# Values estimated by a neural network for real and hypothetical materials (not calculations)

SrThIr3 (Cmc21) | ML-r2SCAN | ferromagnetic stabilization energy relative to the lowest competing magnetic order: 0 meV per magnetic atom
CsCuHfS3 (Pnma) | ML-r2SCAN | highest LO phonon frequency at Γ: 334 cm-1
La2PdSr3Bi4 (P-4m2) | ML-r2SCAN+rVV10 | position of the reflectivity dip: 530 nm
Hf3V5Os2Br30 (P-31c) | ML-r2SCAN+U+rVV10 shifted to the HSE06 gap | reciprocal dispersive power: 11
La7Mn2Ga3Co3Ag5 (R3m) | ML-r2SCAN | interband ε2 averaged over 800–2500 nm: 43
BaMn (P63/mmc) | ML-r2SCAN | real part of the dielectric function at 633 nm: -2
LiTa3O8 (Cmcm) | ML-r2SCAN | electron effective mass along the c axis: 1.6 m₀
Ca3ScAs3 (Pnma) | ML-r2SCAN+SOC | linear-in-k valence-band spin-splitting parameter: 0.000 eV Å